Estimates, from a fitted model

Columns: ML-estimated formation enthalpy [eV/atom]; ML-estimated bulk modulus [GPa]; ML-estimated total thermal conductivity [W m⁻¹ K⁻¹]; ML-estimated Debye temperature θ_D [K]; ML-estimated fusion temperature [K]
Sr0.48Ba5.52Mn5O16 | -2.60 108 2.1 399 1800
Hg2W | 0.33 110 15 188 1200
V7C3 | -0.50 238 21 624 2300
Eu2Tl | -0.47 24.1 1.2 139 1200